# ML estimates for possibly hypothetical materials (not simulated directly)

zinc succinate in C2/c, oxygen vacancy, at the chemical potential limit most favorable to the defect; ML-r²SCAN with HSE06 band edges (remark: further charges may be stable); formation energy with Fermi level in mid gap 2.15 eV
Ag2MgSiTe4 in I-42m, fluorine at the tellurium position, at the allowed chemical potentials that minimize its formation energy; ML-r²SCAN+rVV10 with HSE06 band edges (remark: further charges may be stable); formation energy with Fermi level in mid gap 2.15 eV
BaHgO<sub>2</sub> in P6<sub>3</sub>/mcm, barium self-interstitial, at the chemical potential limit most favorable to the defect; ML-r²SCAN with HSE06 band edges (remark: further charges may be stable); formation energy with Fermi level in mid gap 2.47 eV
In<sub>6</sub>MoS<sub>12</sub> in R-3, selenium interstitial defect; an ML model of the study of a defect (r²SCAN, against HSE06's band edges) (remark: further charges may be stable); defect's formation energy in mid-gap, under the growth that favours it 0.64 eV
Ra<sub>2</sub>YAg<sub>5</sub>S<sub>6</sub> in C2/m, substitutional potassium on the radium site, at the chemical potential limit most favorable to the defect; ML-r²SCAN with HSE06 band edges (remark: further charges may be stable); formation energy with Fermi level in mid gap -0.37 eV
CsRbGe<sub>5</sub>Te<sub>7</sub> in P-1, substitutional nitrogen on the tellurium site, at the chemical potential limit most favorable to the defect; ML-r²SCAN+rVV10 with HSE06 band edges (remark: further charges may be stable); formation energy with Fermi level in mid gap 2.32 eV
LaNb<sub>7</sub>O<sub>12</sub> in P2<sub>1</sub>/c, niobium vacancy, at the chemical potential limit most favorable to the defect; ML-r²SCAN with HSE06 band edges (remark: further charges may be stable); formation energy with Fermi level in mid gap 2.41 eV
BeGeAs<sub>2</sub> in I-42d, germanium vacancy, at the chemical potential limit most favorable to the defect; ML-r²SCAN+rVV10 with HSE06 band edges (remark: further charges may be stable); formation energy with Fermi level in mid gap 1.92 eV
Be<sub>2</sub>Ge<sub>2</sub>As<sub>3</sub>P in C2, substitutional carbon on the phosphorus site; an ML model of the study of a defect (r²SCAN, against HSE06's band edges) (remark: further charges may be stable); defect's formation energy in mid-gap, under the growth that favours it 1.72 eV
CsErCdTe<sub>3</sub> in Cmcm, substitutional terbium on the erbium site, at the chemical potential limit most favorable to the defect; ML-r²SCAN+rVV10 with HSE06 band edges (remark: further charges may be stable); formation energy with Fermi level in mid gap -0.05 eV
magnesium hafnate in Pnma, hydrogen interstitial defect, at the chemical potential limit most favorable to the defect; ML-r²SCAN with HSE06 band edges (remark: further charges may be stable); formation energy with Fermi level in mid gap 1.12 eV
ZrAuIn in F-43m, substitutional europium on the indium site, at the chemical potential limit most favorable to the defect; ML-r²SCAN with HSE06 band edges (remark: further charges may be stable); formation energy with Fermi level in mid gap 2.08 eV
MgCd3O4 in Cmmm, La on O's site, in the growth that favours it most; ML-r²SCAN with HSE06 band edges (remark: further charges may be stable); formation energy with Fermi level in mid gap 3.12 eV
LiMg<sub>2</sub>GaS<sub>4</sub> in I-42m, hydrogen interstitial defect; an ML model of the study of a defect (r²SCAN+rVV10, against HSE06's band edges, with one trapped carrier's self-interaction removed) (remark: further charges may be stable); defect's formation energy in mid-gap, under the growth that favours it 1.73 eV
PtGeSe in Pca2<sub>1</sub>, substitutional antimony on the selenium site, at the chemical potential limit most favorable to the defect; ML-r²SCAN with HSE06 band edges (remark: further charges may be stable); formation energy with Fermi level in mid gap 0.77 eV
Mg2Sn3O8 in P63mc, interstitial H; an ML model of the study of a defect (r²SCAN, against HSE06's band edges) (remark: further charges may be stable); defect's formation energy in mid-gap, under the growth that favours it -0.55 eV